Surrogate-model predictions

## monoclinic zirconium oxide (P21/c), substitutional La on the Zr site next to substitutional Cu on the Zr site
estimated HSE results
remark: shallow levels aren't counted
E(2−/3−) - E_VBM: 2.42 eV

## wurtzite GaN (P63mc), interstitial Cr next to interstitial Cu
ML-HSE results
remark: shallow levels aren't counted
E(3+/2+) - E_VBM: 1.18 eV

## monoclinic HfZrO4 (HZO) (Pc), substitutional Ti on the Hf site next to substitutional Re on the Hf site, long-range-ordered alloy
estimated HSE results
remark: shallow levels aren't counted
E(2+/1+) - E_VBM: 2.71 eV

## zincblende gallium(III) arsenide (F-43m), Cr interstitial defect next to substitutional C on the As site
ML-predicted HSE results
remark: shallow levels aren't counted
E(0/1−) - E_VBM: 1.34 eV

## wurtzite aluminum nitride, substitutional P on the N site next to substitutional Be on the Al site
ML-estimated HSE results
remark: shallow levels aren't counted
E(1+/0) - E_VBM: 1.39 eV

## monoclinic InGaZnO4 (IGZO) (P2/m), substitutional Y on the In site next to substitutional Re on the In site, long-range-ordered alloy
surrogate HSE results
remark: shallow levels aren't counted
E(3+/2+) - E_VBM: 1.75 eV

## cuprite dicopper oxide, C interstitial defect next to substitutional Mo on the Cu site
estimated HSE results
remark: shallow levels aren't counted
E(0/1−) - E_VBM: 1.41 eV

## 4H-silicon carbide, K interstitial defect next to substitutional Ga on the C site
ML-estimated HSE results
remark: shallow levels aren't counted
E(2+/1+) - E_VBM: 0.25 eV

## monoclinic hafnium dioxide, vanadium interstitial defect next to substitutional Sn on the Hf site
estimated HSE results
remark: shallow levels aren't counted
E(1+/0) - E_VBM: 3.88 eV

## c-indium sesquioxide, Na interstitial defect next to an O monovacancy
ML-predicted HSE results
remark: shallow levels aren't counted
E(2+/1+) - E_VBM: 2.27 eV

## α-quartz silicon dioxide (P3221), H interstitial defect next to substitutional P on the Si site
ML-HSE results
remark: shallow levels aren't counted
E(2+/0) - E_VBM: 3.31 eV

## rutile stannic oxide (P42/mnm), Fe interstitial defect next to substitutional Ca on the Sn site
surrogate HSE results
remark: shallow levels aren't counted
E(2+/1+) - E_VBM: 0.31 eV

## beta-Ga2O3 (C2/m), Al on Ga's site next to N on O's site
ML-estimated HSE results
remark: shallow levels aren't counted
E(3+/2+) - E_VBM: 0.88 eV

## ZrSiO4 (I41/amd), P on Si's site next to Sr on Si's site
ML-estimated HSE results
remark: shallow levels aren't counted
E(3+/2+) - E_VBM: 0.22 eV

## diamond-cubic germanium (Fd-3m), P on a lattice site next to Au on a lattice site
ML-predicted HSE results
remark: shallow levels aren't counted
E(0/1−) - E_VBM: 0.44 eV

## alpha-Al2O3 (R-3c), Ta on Al's site next to W on Al's site
ML-HSE results
remark: shallow levels aren't counted
E(1−/2−) - E_VBM: 7.17 eV

## diamond cubic silicon, vanadium interstitial defect next to As on a lattice site
ML-estimated HSE results
remark: shallow levels aren't counted
E(2+/1+) - E_VBM: 0.54 eV

## zincblende gallium(III) phosphide, Ga monovacancy next to substitutional Hf on the Ga site
surrogate HSE results
remark: shallow levels aren't counted
E(1−/2−) - E_VBM: 0.82 eV

## HfSiO4 (I41/amd), As on Si's site next to Si on Hf's site
ML-predicted HSE results
remark: shallow levels aren't counted
E(2+/1+) - E_VBM: 0.25 eV

## CuAu-I ordered InGaAs2, Cu interstitial defect next to a Ga monovacancy, long-range-ordered alloy
surrogate HSE results
remark: shallow levels aren't counted
E(1−/2−) - E_VBM: 0.2 eV

## anatase titania, substitutional S on the O site next to substitutional Ca on the Ti site
surrogate HSE results
remark: shallow levels aren't counted
E(6+/4+) - E_VBM: 1.38 eV

## c-boron arsenide, F interstitial defect next to substitutional C on the As site
estimated HSE results
remark: shallow levels aren't counted
E(0/2−) - E_VBM: 1.3 eV

## zincblende SiGe (F-43m), substitutional I on the Ge site next to substitutional Bi on the Si site, long-range-ordered alloy
estimated HSE results
remark: shallow levels aren't counted
E(1+/0) - E_VBM: 0.8 eV

## cubic BN (boron nitride) (F-43m), B monovacancy next to substitutional Cl on the N site
ML-HSE results
remark: shallow levels aren't counted
E(2+/1+) - E_VBM: 0.21 eV